# A fitted model's guesses for known or invented materials (not simulated directly)

Task: estimate the ML-r2SCAN + SOC result for triclinic Ra3SrSb2O9 in P-1.
Answer: r2SCAN gap with the coupling 3.82 eV

Q: What does ML-r2SCAN + SOC give for orthorhombic Ge4Te3S in Pmn21?
A: The r2SCAN gap with the coupling is 0.48 eV.

Task: estimate the ML-r2SCAN + SOC result for orthorhombic NaAg2NbSe4 in Ama2.
Answer: r2SCAN gap with the coupling 1.69 eV

Task: estimate the ML-r2SCAN + SOC result for orthorhombic Fr2Cs2CeThCl12 in I222.
Answer: r2SCAN gap with the coupling 1.69 eV

Task: estimate the ML-r2SCAN + SOC result for triclinic C12H14O4S3 in P-1.
Answer: r2SCAN gap with the coupling 2.35 eV

Q: What does ML-r2SCAN + SOC give for tetragonal MgGa2Te4 in P-42m?
A: The r2SCAN gap with the coupling is 0.82 eV.

Q: What does ML-r2SCAN + SOC give for trigonal CsInSiO4 in P-3?
A: The r2SCAN gap with the coupling is 3.64 eV.

Q: What does ML-r2SCAN + SOC give for monoclinic Na2GeS3 in P21/c?
A: The r2SCAN gap with the coupling is 3.01 eV.

Q: What does ML-r2SCAN + SOC give for K2ZnAu4S4 in Ibam?
A: The r2SCAN gap with the coupling is 2.17 eV.

Q: What does ML-r2SCAN + SOC give for K2ZnV2O7 in P42/mnm?
A: The r2SCAN gap with the coupling is 3.61 eV.

Q: What does ML-r2SCAN + SOC give for rhombohedral Ca2PH in R-3m?
A: The r2SCAN gap with the coupling is 1.66 eV.

Task: estimate the ML-r2SCAN + SOC result for rhombohedral InBrCl in R-3m.
Answer: r2SCAN gap with the coupling 2.53 eV